Within ML-r2SCAN, Al₃Be₁₂Ge₃Mo₂Ta₃ [No. 99] is found to have a ρ(300 K) of 23 μΩ cm.
Within ML-r2SCAN, AuY on amorphous Al2O3 (remark: a learned potential made the glass) is found to have an unrelaxed work of separation of 2.6 J/m2.
Within ML-r2SCAN, CuIr₄Zn₅ [No. 123] is found to have a ħω_p of 6.1 eV.
the TiC(100)/monolayer GaSe contact was studied in ML-r2SCAN+rVV10 with HSE06 band edges (remark: this method failed a lab check), where its n-type barrier height equals 1.0 eV.